crystal  space group  case  theory  remark  result
Ba3La gate on SiO2  -  -  ML-r2SCAN  a learned potential made the glass; this method failed a lab check  effective metal work function 2.85 eV
ordered Ga0.75Al0.25P  I-42m  P on the Al site (P_Al)  ML-r²SCAN with HSE06 band edges  further charges may be stable  ε(+/0) − Ev 1.41 eV
CdSe0.6875S0.3125/CdSe heterojunction, strained to InP (001)  -  -  ML-HSE06 + SOC  this method failed a lab check  ΔEc (CdSe relative to CdS0.3125Se0.6875) -0.03 eV
P4/nmm AgLaOS(001) on F-43m BP(110)  -  -  ML-r²SCAN+rVV10 with HSE06 band edges  -  ΔEv (AgLaOS relative to BP) 0.56 eV
amorphous Ge32Sb6Se62  -  -  an ML model of a learned potential  -  density ρ 4.37 g/cm^3
ZrC deposited on 4H-SiC(0001)  -  -  ML-r²SCAN with HSE06 band edges  this method failed a lab check  φBn 1.80 eV
amorphous Ti77Fe23 oxide  -  -  ML-r²SCAN+rVV10  a learned potential made the glass  formation energy -3.06 eV atom⁻¹
AgIn3P2S2  P-4m2  As atom occupying a S lattice site (As_S), at the allowed chemical potentials that minimize its formation energy  ML-r²SCAN+rVV10 with HSE06 band edges  further charges may be stable  defect formation energy E^f for a mid-gap Fermi level 1.08 eV
Sc0.8Ba0.2Se1.4/4H-SiC heterojunction  -  -  ML-r²SCAN with hybrid band edges  a learned potential made the glass; this method failed a lab check  ΔEc (Sc0.8Ba0.2Se1.4 relative to 4H-SiC) 0.24 eV
Mn11BiPt3O29  Pbam  -  ML-r²SCAN+U  -  estimated bandgap 0.38 eV
In2Ga5Al  P-1  -  ML-r2SCAN  -  E_f 0.09 eV atom⁻¹
YLaSe3  Cmcm  -  ML-r2SCAN  -  bulk modulus 66 GPa
ZrMn6GaGe5  I212121  -  ML-r2SCAN  -  E_f -0.23 eV atom⁻¹
Ga0.4375In0.5625As/GaSb0.5As0.5 heterojunction, strained to ZnS0.375Te0.625 (110)  -  -  ML-HSE06 + SOC  this method failed a lab check  ΔEc (GaAs0.5Sb0.5 relative to In0.5625Ga0.4375As) 0.52 eV
La6Ir3O23  Immm  -  ML-PBEsol  -  modulus of elasticity in shear 40.8 GPa
Hf8MoOsC10  P-43m  -  ML-r2SCAN  -  modulus of elasticity in shear 187 GPa
Nb5Si3 on 4H-SiC(0001)  -  -  ML-r2SCAN  -  interfacial energy 2.48 J m-2
Rb2K4NaMg8Ga8NH2O2F48  P1  O on F's site, in the growth that favours it most  ML-r²SCAN with HSE06 band edges  further charges may be stable  defect formation energy E^f for a mid-gap Fermi level 1.74 eV
Pr17B6InO36  P1  -  ML-HSE06  4f levels left out  estimated bandgap 5.20 eV
P-4m2 InGaSb2(112) [zincblende (110)]/Pna21 BeSiN2(100) heterostructure  -  -  ML-r²SCAN+rVV10 with HSE06 band edges  -  ΔEv (InGaSb2 relative to BeSiN2) 2.73 eV
amorphous Ba0.61Ti0.39O0.465N0.617  -  -  ML-r²SCAN+rVV10  a learned potential made the glass  density ρ 4.93 g/cm^3
Pd  Fm-3m  silver dissolved at low concentration  ML-r2SCAN  -  solution energy relative to the elemental solute -0.01 eV
Ge0.34375Si0.65625/GaP0.75As0.25 heterojunction, strained to GaAs (001)  -  -  ML-HSE06 + SOC  this method failed a lab check  ΔEv (Si0.65625Ge0.34375 relative to GaAs0.25P0.75) 0.29 eV
C16H4F10N4  P-1  -  ML-r²SCAN and r²SCAN+rVV10  -  clamped-ion dielectric permittivity ε(∞) 2.85